| formula | space group | theory | density of states effective mass for electrons [m₀] |
|---|---|---|---|
| copper lithium thorium oxide (Cu2LiThO4) | I4/mmm, No. 139 | ML-r2SCAN+U | 1.81 |
| cesium platinum uranium oxide (Cs2PtUO6) | I4/mmm, No. 139 | ML-r²SCAN | 12.8 |
| B16H19IO3S | P-1, No. 2 | ML-r2SCAN+rVV10 | 5.8 |
| C15H12N2Sr | P-1, No. 2 | ML-r2SCAN+rVV10 | 4.8 |
| LaY2H2IO10 | C2/m, No. 12 | ML-r²SCAN | 0.98 |
| CsTl6Cd2AsCI13 | P1, No. 1 | ML-r2SCAN+rVV10 | 2.8 |
| NiH18Rh2C24S3 | P-1, No. 2 | ML-r2SCAN+rVV10 | 5.2 |
| francium protactinium selenide (Fr5PaSe5) | C2/m, No. 12 | ML-r2SCAN+rVV10 | 8.2 |
| rubidium sodium thallium bromide (RbNa8TlBr10) | P21/m, No. 11 | ML-r2SCAN+rVV10 | 1.68 |
| AcNiAsO6 | P312, No. 149 | ML-r²SCAN | 3.8 |
| silver gadolinium tantalum oxide (Ag2Gd3TaO12) | Amm2, No. 38 | ML-r2SCAN+U | 1.61 |
| B11H8FGdO | P-1, No. 2 | ML-r2SCAN+rVV10 | 12.7 |
| MgSi2Se5 | Cmcm, No. 63 | ML-r2SCAN+rVV10 | 0.87 |
| FrKCa2MnBr2Cl8 | Cmc21 | ML-r2SCAN+rVV10 | 5.1 |
| Ca2TeCl2 | R-3m, No. 166 | ML-r2SCAN+rVV10 | 1.73 |
| rubidium lanthanum yttrium sulfide (Rb4La3YS8) | R-3m, No. 166 | ML-r2SCAN+rVV10 | 1.06 |
| Sr2YAg5Se6 | C2/m | ML-r²SCAN | 0.33 |
| NaAcN2H2 | C2/m, No. 12 | ML-r²SCAN | 0.48 |
| lithium thallium oxide (LiTlO) | P4/nmm, No. 129 | ML-r2SCAN+rVV10 | 0.79 |
| C28H32B2F8O2S4Np | P-1, No. 2 | ML-r2SCAN+rVV10 | 15.4 |
| K2Na3La5Sn5Pb10Se25 | Cm, No. 8 | ML-r2SCAN+rVV10 | 0.71 |
| calcium lanthanum antimonide (Ca3LaSb3) | R3c, No. 161 | ML-r2SCAN+rVV10 | 2.24 |
| HfHOI | R3m, No. 160 | ML-r2SCAN+rVV10 | 4.7 |
| HfCr4In2PdO15 | C2 | ML-r2SCAN+U | 6.9 |
| rubidium potassium aluminum selenide (RbKAl2Se4) | I422, No. 97 | ML-r2SCAN+rVV10 | 0.29 |
| V2OF3 | P21/m, No. 11 | ML-r2SCAN+U+rVV10 | 7.9 |
| AlCo(CN)6 | Cc, No. 9 | ML-r²SCAN | 8.4 |
| lead indium chromium bromide (Pb2InCrBr8) | P2/m, No. 10 | ML-r2SCAN+rVV10 | 5.2 |
| Na2AgSbCl6 | R3 | ML-r2SCAN+rVV10 | 2.02 |
| thallium manganese lead bromide (TlMnPbBr5) | P-1, No. 2 | ML-r2SCAN+U+rVV10 | 2.08 |
| C4H14Br2N2O | C2/c | ML-r2SCAN+rVV10 | 1.06 |
| potassium zinc neptunium sulfide (K2ZnNp2S6) | C2/m, No. 12 | ML-r2SCAN+rVV10 | 9.0 |